Machine-learning estimates, not calculations

Calculations on the TiH<sub>2</sub>(101)/TiB(001) interface with estimated r2SCAN+rVV10 yield a work of separation of 3.26 J/m^2. With estimated r2SCAN+rVV10, we obtain for the Sr<sub>3</sub>As<sub>4</sub>(110)/ZnGa<sub>2</sub>O<sub>4</sub>(100) interface a work of separation of 1.62 J/m^2. Calculations on Pm-3m HoTl(110) on Im-3m Ra(110) with estimated r2SCAN+rVV10 yield a work of separation of 1.32 J/m^2. Calculations on the Cu<sub>2</sub>CdSiSe<sub>4</sub>(010)/SrUO<sub>4</sub>(01-12) interface with estimated r2SCAN+rVV10 yield a work of separation of 0.66 J/m^2.